Estimates, from a fitted model

Columns: ML-estimated static dielectric constant; ML-estimated formation enthalpy [eV/atom]; ML-estimated Debye temperature [kelvins]; ML-estimated highest Γ-point phonon frequency [cm⁻¹]; ML-estimated energy gap [eV]
Si3O4 = 6.1, -2.65, 600, 1047, 3.43
Nb3Sr2KO10 = 52, -3.05, 440, 874, 3.36
BeCaH4O4 = 7.7, -1.96, 510, 4176, 6.71
SrSiTeO6 = 8.7, -2.44, 480, 797, 4.93
K2IrI6O18 = 9.8, -0.63, 220, 845, 2.22
MoS3 = 9.2, -0.64, 280, 551, 1.55
GaCuF5 (C2/c) = 6.2, -2.47, 390, 685, 4.21
Mg0.71Fe1.29SiO4 (Fd-3m, #227) = 10.1, -2.58, 670, 897, 3.25
In2ZnTeAs2O10 = 10.1, -1.58, 320, 898, 3.74
FeAlMgO4 = 11.8, -2.75, 720, 749, 2.51
Ba2CuAs2O8 = 7.9, -2.15, 300, 939, 2.88
Ba2NbCoO6 = 22.6, -2.79, 460, 773, 1.84
ZrMg2O4 = 13.3, -3.40, 650, 726, 5.71
CrBa2P2O10 = 8.6, -2.76, 330, 1233, 2.45
Ir3SnBa4O11 = 20.8, -2.03, 300, 702, 0.56
Mn0.87Zn0.13O = 17.2, -1.98, 490, 466, 3.60